Estimates, from a fitted model

Columns: ML-estimated refractive index; ML-estimated point of fusion [K]; ML-estimated fundamental gap [eV]; ML-estimated thermal conductivity [W/(m K)]
INO4 | 1.89, 455, 3.43, 1.42
NH4PtF3 | 1.67, 527, 3.25, 1.88
erbium silver sulfide ErAgS2 (R-3m, No. 166) | 2.57, 1518, 2.60, 1.24
Zn0.97Mg0.014Fe0.0025Cd0.0075Ag0.006CO3 (R-3c, No. 167) | 1.80, 1135, 5.09, 3.40
Mg0.063Zr0.058Ti0.005Al0.874N | 2.19, 2258, 5.16, 10.0
K2Ni2(WO4)3 | 1.90, 1470, 2.98, 2.46
K4Re2OBr10 | 1.97, 714, 1.51, 0.497
iron platinum fluoride FePtF7 | 1.75, 747, 2.26, 2.75
zinc indium tin arsenide ZnInSnAs3 | 3.67, 1030, 0.61, 4.00
RbLaCoP3O11 | 1.69, 1306, 3.63, 2.24
Sm4SiS4O4 | 2.36, 1912, 2.85, 1.80
Lu0.02Y0.98AgW2O8 | 2.16, 1428, 3.48, 1.91
BaTe4P2O16 | 1.85, 1107, 3.88, 2.03
strontium lead fluoride SrPb2F6 | 1.67, 1185, 5.66, 0.99
CuSO3 | 1.83, 694, 3.18, 1.86
KAg3As2H2O8 | 1.77, 812, 2.90, 0.90